A fitted model's guesses for known or invented materials (not simulated directly).

We ran ML-r2SCAN+SOC on Si18H12Cl4 (P2_1/c) and found that its conduction-band spin-splitting constant α is 0.000 eV Å. We ran ML-DFT (r2SCAN) on the Zn-Ni compound Zn2Ni (P-3m1) and found that its volume dependence of the magnetic moment, ∂ln m/∂ln V is 4.6. When a neutral Cu vacancy defect in mercury bismuth copper selenide HgBiCuSe3 (P2_1/m) (Cu-rich chemical potentials) is calculated with ML-r2SCAN+rVV10, the E_f (unrelaxed) is 0.6 eV. We ran ML-r2SCAN+rVV10 with HSE06 band edges on Se on the As site in As4Se3S3 (Pmc2_1) (in the growth limit that most favours this defect) (remark: further charges may be stable) and found that its formation energy in the -1 charge state with the Fermi level at the valence band maximum is 1.6 eV. We ran ML-DFT (r2SCAN) on the silver strontium fluoride AgSrF4 (C2/c) and found that its negative ratio of transverse to axial strain is 0.32. We ran ML-DFT (r2SCAN) on the Mg-Ga-Sc compound Mg2GaSc (Fm-3m) and found that its imaginary part of the interband dielectric function at 2 eV is 24. We ran ML-DFT (r2SCAN) on the Ti-Nb-Co compound Ti2NbCo (P4_2/mmc) and found that its cohesion energy calculated with SO coupling is 5.2 eV atom⁻¹. When a native Sn interstitial in actinium tin selenide AcSnSe3 (P2_1/c) (in the growth limit that most favours this defect) is calculated with ML-r2SCAN+rVV10 with HSE06 band edges (remark: further charges may be stable), the formation energy in the 0 charge state with the Fermi level at the valence band maximum is 1.8 eV.